Values estimated by a neural network (not calculations)

Calculations on the Cu3Al(001) [Pmmn]/SrPo(100) [Fm-3m] interface with ML-r2SCAN+rVV10 with HSE06 band edges (remark: this method failed a lab check) yield an n-SBH of 0.85 eV.
Calculations on P4/mmm TaRu(110) on P4/nmm BiOCl(001) with ML-r2SCAN+rVV10 with HSE06 band edges (remark: this method failed a lab check) yield an n-SBH of -0.33 eV.